Task: estimate the ML-r²SCAN+rVV10 with HSE06 band edges result for monolayer Sb2Te3 on NiSi2(111) (remark: this method failed a lab check).
Answer: electron barrier -0.16 eV

Q: What does ML-r²SCAN+rVV10 with HSE06 band edges give for the HfN(100)/1L MoSi<sub>2</sub>N<sub>4</sub> junction (remark: this method failed a lab check)?
A: The electron barrier is -0.15 eV.